Surrogate-model predictions for materials that may not exist (not first-principles results).

- film of Mg₃Ba on amorphous HfO₂, with 7 interfacial O atoms per nm²: ML-r2SCAN meta-GGA (remark: a learned potential made the glass) unrelaxed work of separation 3.0 J m-2
- Pt(111)/BiOBr monolayer junction: ML-r²SCAN+rVV10 unrelaxed work of separation W_sep 0.5 J m-2